Estimates for ideal, clean interfaces

surrogate r2SCAN+rVV10 run on Sr-ended SrZrO₃(010)–Sr(111) interface (remark: this method failed a lab check: a work of adhesion's change between two substrates) finished: work of separation = 0.7 J/m²
surrogate r2SCAN+rVV10 run on Pb₂O₃(10-2) covered by Tl(10-10) (remark: this method failed a lab check: work of separation) finished: work of separation = 1 J/m²